Surrogate-model predictions

Compound & Theory & Remark & Interface separation energy [J m-2] \\
\hline
Pm-3m FeCo(110) on Fm-3m TbAs(100) & estimated r²SCAN+rVV10 & - & 2.44 \\
orthorhombic cobalt monoboride (001)/orthorhombic ScAlN2(100) [wurtzite (11-20)] & estimated r²SCAN+rVV10 & this method failed a lab check: work of separation & 2.87 \\
I4/mcm Zr2Ni(101) on Pm-3m AuZn(100) & estimated r²SCAN+rVV10 & - & 3.61 \\
orthorhombic Fe3Al2Si4(001)/β′-TaRu(110) & estimated r²SCAN+rVV10 & - & 4.42 \\
hexagonal manganese telluride (0001)/tetragonal thallium indium diselenide (100) & estimated r²SCAN+rVV10 & - & 0.36 \\
trigonal Zr5Te6(11-20)/trigonal magnesium iodide (0001) & estimated r²SCAN+rVV10 & this method failed a lab check: work of separation & 0.26 \\
orthorhombic AuSn4(001)/cubic cadmium fluoride (111) & estimated r²SCAN+rVV10 & this method failed a lab check: work of separation & 0.41 \\
P42/mnm IrO2(110) on F-43m InAs(100) & estimated r²SCAN+rVV10 & this method failed a lab check: work of separation & 2.1 \\